{"compound": "MgGa2SnN4 (magnesium gallium tin nitride)", "space_group": "No. 121", "system": "Mg vacancy diffusion, ion charge: 2, path: the easiest", "method": "ML-HSE06 on a learned potential's paths", "activation energy for migration [eV]": 3.6}